Task: estimate the ML-r2SCAN meta-GGA result for HfAlVGaO7 (P1).
Answer: conduction-band effective mass 6.7 mₑ

Q: What does ML-r2SCAN meta-GGA give for Cl in Co at 600 K?
A: The grain boundary segregation free energy is -1.24 eV.

Q: What does ML-r2SCAN meta-GGA give for W0.45Y0.22Te0.22Al0.11 glass (remark: a learned potential made the glass)?
A: The mass density is 9.87 g/cm^3.

Task: estimate the ML-r2SCAN+U result for Zr2RuO6 (P21/c).
Answer: estimated electronic band gap 0.65 eV

Q: What does ML-r2SCAN meta-GGA give for a (0001)-oriented surface of Ca3As2 (P-3m1)?
A: The E_vac − E_VBM is 3.07 eV.

Q: What does ML-r2SCAN+U give for a (10-2)-oriented surface of Cu2Ti3O8 (P-1) (from the bulk band edges)?
A: The E_vac − E_VBM is 7.00 eV.

Task: estimate the ML-r2SCAN+rVV10 result for Cs3NaAg2O3 (Pm).
Answer: heat of formation -1.01 eV/atom

Q: What does ML-r2SCAN+rVV10 with HSE06 band edges give for the NiTe2/ML PdSe2 junction (remark: this method failed a lab check)?
A: The Schottky barrier height for electrons is 0.92 eV.

Task: estimate the ML-r2SCAN meta-GGA result for a film of Ru2B3 on ZnSe(001).
Answer: interface energy E_int 1.52 J m-2

Q: What does ML-r2SCAN meta-GGA give for Mo0.49B0.26Zn0.17Al0.08 glass (remark: a learned potential made the glass; the modulus is about 15% above a fully relaxed glass's)?
A: The modulus of elasticity is 193 GPa.

Task: estimate the ML-r2SCAN meta-GGA result for CaAl4O7 (C2/c) (remark: without LO-TO splitting).
Answer: ω_max(Γ) 953 1/cm

Q: What does ML-r2SCAN with HSE06 band edges give for a film of PtSn4 on 4H-SiC(000-1) (remark: this method failed a lab check)?
A: The Schottky barrier height for electrons is 2.28 eV.

Task: estimate the ML-r2SCAN meta-GGA result for LaCuBeSi2S7 (P31) (temperature: 300).
Answer: r2SCAN-BTE orientationally averaged lattice thermal conductivity at 300 K in the isotopically pure limit 2.24 W/(m·K)

Task: estimate the ML-r2SCAN meta-GGA result for NaTaN2 (P41212).
Answer: bulk modulus B 66 GPa

Q: What does ML-r2SCAN meta-GGA give for largely disordered AlTl on amorphous ZrO2 with 7 O/nm² between them (remark: a learned potential made the glass)?
A: The work of adhesion W_ad for rigid separation is 3.44 J m-2.

Q: What does ML-DFT (PBEsol) give for Cr2GeVSe6 (R3)?
A: The bulk modulus B is 84 GPa.

Task: estimate the ML-r2SCAN+rVV10 with HSE06 band edges result for the SrGa2Te4(010) [Cccm]/Ag2SiS3(001) [P21/c] heterojunction.
Answer: hole barrier from the film into the substrate 0.88 eV

Q: What does ML-r2SCAN meta-GGA give for KBe(NH)(NH2) (Pnma)?
A: The static dielectric constant ε_0 is 7.9.

Q: What does ML-HSE06 + spin-orbit coupling give for the Si/Ge0.53125Si0.46875 heterojunction, strained to GaAs (001) (remark: this method failed a lab check)?
A: The hole barrier from the first layer into the second layer is -0.27 eV.

Q: What does ML-HSE06 hybrid DFT give for Mg0.76Al0.24Ox glass (remark: a learned potential made the glass)?
A: The estimated gap with tail states is 4.45 eV.

Q: What does ML-HSE06 hybrid DFT give for LiLaMnBr6 (P-31c)?
A: The estimated electronic band gap is 4.72 eV.

Q: What does ML-r2SCAN with hybrid band edges give for the a-Ge0.9Sc0.1O1.95/GaN interface (remark: a learned potential made the glass; this method failed a lab check)?
A: The electron barrier from the semiconductor into the insulator is 1.05 eV.

Q: What does ML-r2SCAN+rVV10 with HSE06 band edges give for monolayer MoS2 on TaC(100) (remark: this method failed a lab check)?
A: The Schottky barrier height for electrons is 0.20 eV.

Q: What does ML-r2SCAN meta-GGA give for Ca2MnOF6 (Cc) (at a temperature of 300 K)?
A: The κ_lat without phonon-isotope scattering is 2.18 W/(m·K).

Task: estimate the ML-r2SCAN meta-GGA result for Al alloyed with Ga (T = 400 K).
Answer: grain boundary segregation free energy -0.24 eV

Task: estimate the ML-r2SCAN with HSE06 band edges result for the point defect V_Se in Cu3Si5Ag7Hg5Se20 (P-1) (at the defect's most favorable μ limit) (remark: further charges may be stable).
Answer: E_form (E_F at midgap) 0.98 eV

Task: estimate the ML-HSE06 hybrid DFT result for the point defect F_O in BiVO4 (I41/amd) (remark: further charges may be stable).
Answer: ε(+1/0) − E_v 2.53 eV

Q: What does ML-DD-RSH-CAM with spin-orbit coupling give for Ba2InV3O11 (P21/c)?
A: The estimated electronic band gap is 6.52 eV.

Task: estimate the ML-r2SCAN meta-GGA result for ZnBi2Se4 (Imma).
Answer: bulk modulus B 49.5 GPa

Task: estimate the ML-r2SCAN with hybrid band edges result for the a-Al0.7Nd0.3O1.5/Ge interface (remark: a learned potential made the glass; this method failed a lab check; 4f levels left out).
Answer: electron barrier from the semiconductor into the insulator 2.87 eV

Q: What does an ML model of a dielectric-dependent hybrid + spin-orbit coupling give for BaHf0.75Ti0.25O3/SrZr0.25Hf0.75O3 on SrZr0.75Ge0.25O3(001) (remark: this method failed a lab check)?
A: The electron barrier from the first layer into the second layer is 1.47 eV.

Task: estimate the ML-HSE06 + spin-orbit coupling result for Al0.3125Ga0.6875Sb/GaSb on MgS0.3125Te0.6875(110) (remark: this method failed a lab check).
Answer: hole barrier from the first layer into the second layer -0.15 eV